Estimated by a model fitted to DFT

zinc-blende GaSb (F-43m), Sn_Ga-C_i pair | ML-HSE06 | pair binding energy at total charge -1 0.74 eV
orthorhombic Si2N2O, chlorine atom at an interstitial site beside carbon substituting for silicon | ML-HSE06 | binding energy, neutral complex from neutral partners 1.44 eV
c-Si, interstitial Na adjacent to an interstitial H atom | ML-predicted HSE06 | binding energy for H_i(-1) + Na_i(+1) → H_i–Na_i(0) 1 eV
alpha-Al2O3 (R-3c), complex of substitutional tin on the aluminum sublattice and a strontium atom occupying an aluminum site | ML-predicted HSE06 | neutral binding energy 5.43 eV